AgPt$_3$Si (C2/m, monoclinic)
functional: ML-DFT (r2SCAN)
ρλ product along the best axis: 11 ×10⁻¹⁶ Ω m²

InPt$_2$Cu (P4/mmm, tetragonal)
functional: ML-DFT (r2SCAN)
ρλ product along the best axis: 13 ×10⁻¹⁶ Ω m²

Ca$_2$Al$_2$Ag (C2/m, monoclinic)
functional: ML-DFT (r2SCAN)
ρλ product along the best axis: 16 ×10⁻¹⁶ Ω m²

Ca$_2$Zn$_2$Fe$_5$PtRh$_4$ (P$\bar{1}$, triclinic)
functional: ML-DFT (r2SCAN)
ρλ product along the best axis: 18 ×10⁻¹⁶ Ω m²

ScIn5Ba (P4/mmm)
functional: ML-DFT (r2SCAN)
ρλ product along the best axis: 14 ×10⁻¹⁶ Ω m²

Hf$_5$Sn$_4$Cu (P4/mmm, tetragonal)
functional: ML-DFT (r2SCAN)
ρλ product along the best axis: 12 ×10⁻¹⁶ Ω m²

Ru$_3$C$_2$F (Immm, orthorhombic)
functional: ML-DFT (r2SCAN)
ρλ product along the best axis: 8 ×10⁻¹⁶ Ω m²

YIn$_2$Ga (P4/mmm, tetragonal)
functional: ML-DFT (r2SCAN)
ρλ product along the best axis: 11 ×10⁻¹⁶ Ω m²

Fe$_4$Ni$_7$Pt (P$\bar{1}$, triclinic)
functional: ML-DFT (r2SCAN)
ρλ product along the best axis: 9 ×10⁻¹⁶ Ω m²

HfIrSiLa (I$\bar{4}$m2, tetragonal)
functional: ML-DFT (r2SCAN)
ρλ product along the best axis: 18 ×10⁻¹⁶ Ω m²

CaAl$_3$Si$_2$ (C2/m, monoclinic)
functional: ML-DFT (r2SCAN)
ρλ product along the best axis: 17 ×10⁻¹⁶ Ω m²

Sr$_3$PtMg$_3$ (C2/m, monoclinic)
functional: ML-r²SCAN+rVV10
ρλ product along the best axis: 18 ×10⁻¹⁶ Ω m²

Pt$_2$Ag$_4$Ga (I4/mmm, tetragonal)
functional: ML-DFT (r2SCAN)
ρλ product along the best axis: 11 ×10⁻¹⁶ Ω m²

Sc$_6$Ta$_{11}$V$_{11}$B$_{12}$C$_{12}$ (C2/m, monoclinic)
functional: ML-DFT (r2SCAN)
ρλ product along the best axis: 18 ×10⁻¹⁶ Ω m²

CaCo$_2$P$_2$ (I4/mmm, tetragonal)
functional: ML-DFT (r2SCAN)
ρλ product along the best axis: 13 ×10⁻¹⁶ Ω m²

GeTaSe$_4$ (C2/m, monoclinic)
functional: ML-r²SCAN+rVV10
ρλ product along the best axis: 15 ×10⁻¹⁶ Ω m²

Ni$_7$Au$_2$ (P$\bar{3}$1m, trigonal)
functional: ML-DFT (r2SCAN)
ρλ product along the best axis: 7 ×10⁻¹⁶ Ω m²

AcHfMnSi$_5$ (P4mm, tetragonal)
functional: ML-DFT (r2SCAN)
ρλ product along the best axis: 22 ×10⁻¹⁶ Ω m²

Pd$_5$TeAl$_2$ (Pbam, orthorhombic)
functional: ML-DFT (r2SCAN)
ρλ product along the best axis: 16 ×10⁻¹⁶ Ω m²

YPd$_8$ (I4/mmm, tetragonal)
functional: ML-DFT (r2SCAN)
ρλ product along the best axis: 9 ×10⁻¹⁶ Ω m²

Hf$_{12}$TaNbN$_8$ (Pna2$_1$, orthorhombic)
functional: ML-DFT (r2SCAN)
ρλ product along the best axis: 17 ×10⁻¹⁶ Ω m²

NpGe (C222)
functional: ML-DFT (r2SCAN)
ρλ product along the best axis: 23 ×10⁻¹⁶ Ω m²

Ca$_3$RhGa$_3$ (Imm2, orthorhombic)
functional: ML-DFT (r2SCAN)
ρλ product along the best axis: 11 ×10⁻¹⁶ Ω m²

BaYCr$_4$Bi$_4$Se$_4$O$_8$ (R3m, rhombohedral)
functional: ML-DFT (r2SCAN)
ρλ product along the best axis: 38 ×10⁻¹⁶ Ω m²